Estimated by a model fitted to DFT

compound; symmetry; case; functional; remark; result
wurtzite gallium nitride; P6₃mc; complex of Cd on the Ga site and a Co interstitial; ML-estimated HSE06; -; binding energy E_b for neutral defects (energy cost of separating the pair) 3.48 eV
zincblende zinc sulphide; -; migration of the Te_{S}–V_{S} pair, +2 charge state; estimated r2SCAN; -; migration barrier 2.05 eV
beta-gallium(III) oxide; -; complex of C on the O site and Mo on the Ga site; ML-estimated HSE06; -; binding energy E_b for (C_{O}-Mo_{Ga})•••••• formed from C_{O}•••• + Mo_{Ga}•• (energy cost of separating the pair) -2.24 eV
4H-silicon carbide; -; complex of In on the Si site and Mg on the Si site; ML-estimated HSE06; shallow levels aren't counted; charge-state transition level (3−/2−) referenced to the VBM 1.82 eV
monoclinic hafnia; -; complex of Fe on the Hf site and Sr on the Hf site; ML-HSE06; shallow levels aren't counted; charge-state transition level (−/0) referenced to the VBM 1 eV
baddeleyite (zirconium dioxide); -; complex of Sc on the Zr site and Sn on the Zr site; ML-predicted HSE06; -; binding energy E_b for (Sc_{Zr}-Sn_{Zr})′′′ formed from Sc_{Zr}′ + Sn_{Zr}′′ (energy cost of separating the pair) -0.22 eV
diamond cubic silicon; Fd3̄m; complex of Te on a lattice site and a Li interstitial; surrogate HSE06; -; binding energy E_b for (Te_{Si}-Liᵢ)••• formed from Te_{Si}•• + Liᵢ• (energy cost of separating the pair) -0.74 eV
zincblende SiGe; -; complex of a Ge monovacancy and a Mn interstitial, alloy with ordered site occupancy; surrogate HSE06; shallow levels aren't counted; charge-state transition level (−/0) referenced to the VBM 0.48 eV